# Properties predicted by machine learning for materials that may not exist

Ge1−xSnx (x = 0.125)/Si1−xGex (x = 0.40625) heterojunction, (001) orientation, at the in-plane lattice constant of GaAs by ML-HSE06 + SOC (remark: this method failed a lab check) → valence band step from Si0.59375Ge0.40625 to Ge0.875Sn0.125 0.66 eV
InxGa1−xAs (x = 0.4375)/In0.25Al0.5625Ga0.1875P heterojunction, (001) orientation, at the in-plane lattice constant of In0.6875Al0.3125P by ML-HSE06 + SOC (remark: this method failed a lab check) → valence band step from In0.25Al0.5625Ga0.1875P to In0.4375Ga0.5625As 0.68 eV
HgxCd1−xTe (x = 0.6875)/MgSe1−xTex (x = 0.875) heterojunction, (001) orientation, at the in-plane lattice constant of CdTe by ML-HSE06 + SOC (remark: this method failed a lab check) → valence band step from MgSe0.125Te0.875 to Hg0.6875Cd0.3125Te 0.96 eV
HgxZn1−xTe (x = 0.6875)/ZnxCd1−xTe (x = 0.375) heterojunction, (001) orientation, at the in-plane lattice constant of CdTe by ML-HSE06 + SOC (remark: this method failed a lab check) → valence band step from Zn0.375Cd0.625Te to Hg0.6875Zn0.3125Te 0.32 eV